Within an ML model of a dielectric-dependent hybrid + spin-orbit coupling, the SrxPb1−xSnO3 (x = 0.5)/KTaO3 heterojunction on a (001) KTaO3 substrate (remark: this method failed a lab check) is found to have a conduction band offset of KTaO3 with respect to Sr0.5Pb0.5SnO3 of -0.28 eV.
Si3Ge3Te13Pd3Pb (P-1) was studied in ML-DFT-HSE06, where its predicted band gap equals 0.87 eV.
Within ML-r2SCAN+rVV10, C17H16O4 (P1) is found to have a hole eff. mass of 10.1 m0.
Th7Ta2Te8As7 (P3m1) was studied in ML-DFT-r2SCAN, where its predicted band gap equals 0.00 eV.
Within ML-DFT-HSE06, the SnSiF6(111) surface (Fm-3m) (from the bulk band edges) is found to have an E_vac − E_VBM of 8.09 eV.
The (13-41) surface of Ca3In(BO3)3 (R-3) was studied in ML-DFT-r2SCAN, where its surface energy equals 1.05 J m⁻².
thortveitite-type Tm2Si2O7 was studied in ML-DFT-r2SCAN (remark: 4f levels left out), where its predicted band gap equals 5.55 eV.
glassy Si0.81Sr0.15La0.04O1.264N0.377 was studied in an ML model of a learned potential, where its dens. equals 3.01 g/cm3.
MoZnO3 (Pnma) was studied in ML-r2SCAN+U+rVV10, where its bulk elastic modulus equals 222 GPa.
Cs2HfO3 (Pnma) (temperature: 300) was studied in ML-DFT-r2SCAN, where its lattice contribution to the thermal conductivity at 300 K (directional average, single isotope per element, r2SCAN + BTE) equals 1.03 W/m-K.
Within ML-r2SCAN+rVV10 with HSE06 band edges, Sb(0001) on ScPO4(100) (zircon structure) is found to have a Schottky barrier to the conduction band of 2.07 eV.
I222 Ag2BaSnSe4(001) on Fd-3m Si(100), fit 2 was studied in ML-r2SCAN+rVV10 (remark: this method failed a lab check), where its W_sep equals 1.34 J m⁻².
Within ML-DFT-r2SCAN, Ti14MoAl (P4/mmm) is found to have a bulk elastic modulus of 115 GPa.
Within ML-r2SCAN+rVV10 with HSE06 band edges, In(101) on scheelite-structured PbWO4(101) is found to have a Schottky barrier to the conduction band of 1.56 eV.
Within ML-r2SCAN+rVV10, HgTcO4 (P1) is found to have a bulk elastic modulus of 23.2 GPa.
the Ruddlesden–Popper NaPrTiO4(101) surface (from the bulk band edges) was studied in ML-DFT-r2SCAN (remark: 4f levels left out), where its E_vac − E_VBM equals 5.25 eV.
Within ML-DFT-r2SCAN, glassy Si0.55La0.4Y0.05O0.925N0.567 (remark: a learned potential made the glass) is found to have a static relative permittivity εr of 15.9.
Within ML-DFT-r2SCAN, MnNi2P (Pnma) is found to have an intraband plasma frequency of 2.56 eV.
a film of ScCu on CdS(0001) was studied in ML-r2SCAN with HSE06 band edges (remark: this method failed a lab check), where its Schottky barrier to the conduction band equals -0.29 eV.
Within ML-DFT-HSE06, SrCa2F6 (P-6) is found to have a high-frequency relative permittivity of 2.23.
Within ML-DFT-r2SCAN, the Mn–Tc antisite pair in TcMn7 (P-6m2) (charge: 0) is found to have a site-exchange energy for two neighboring atoms of -0.08 eV.
amorphous Sb21Se32Te47 was studied in ML-r2SCAN+rVV10 (remark: a learned potential made the glass), where its Young's modulus (Y) equals 19.6 GPa.
Within ML-r2SCAN with HSE06's shift, amorphous Ge44Ga19Mg37 (remark: a learned potential made the glass; this method failed a lab check) is found to have a predicted Tauc band gap of 1.21 eV.
W(110) on rock salt-structured NbC(110) was studied in ML-r2SCAN+rVV10 (remark: this method failed a lab check), where its W_sep equals 5.23 J m⁻².